These calculated values have been blurred a little, so none is exact.

Using approximate HSE, we find that the impurity energy difference (In0.5Ga0.5P bulk minus GaAs bulk) for substitutional C on the As or P site at the In0.5Ga0.5P/GaAs(001) heterointerface (sheet concentration of 1.56×10¹⁴ atoms/cm²) is 0.35 eV.
Result for Si0.75Ge0.25 on (001) Si with Ga substitution for either Ge or Si at the interface (sheet concentration of 1.69×10¹⁴ atoms/cm²) (remark: the alloy is an ordered stand-in), approximate r²SCAN level, partitioning energy (bulk Si0.75Ge0.25 minus bulk Si): -0.25 eV.
The approximate HSE functional places the impurity energy difference (Al0.25Ga0.75As bulk minus GaAs bulk) for S in place of As at the interface of Al0.25Ga0.75As on GaAs(001) (1.56×10¹⁴ per cm²) at about 0.0 eV.
Result for substitutional Bi on the As site at the In0.5Al0.5As/In0.5Ga0.5As(001) interface (sheet concentration of 1.44×10¹⁴ atoms/cm²), approximate HSE level, impurity energy difference (In0.5Al0.5As bulk minus In0.5Ga0.5As bulk): about 0.0 eV.
For Si0.5Ge0.5 on (111) Si with Tl substitution for either Ge or Si at the interface (sheet concentration of 1.95×10¹⁴ atoms/cm²) (remark: the alloy is an ordered stand-in), the partitioning energy (bulk Si0.5Ge0.5 minus bulk Si) expected from approximate r²SCAN is about -0.2 eV.
For the impurity energy difference (Al0.25Ga0.75As bulk minus GaAs bulk) of substitutional In on the Al or Ga site at the Al0.25Ga0.75As/GaAs(001) heterointerface (sheet concentration of 1.56×10¹⁴ atoms/cm²), approximate r²SCAN yields -0.20 eV.
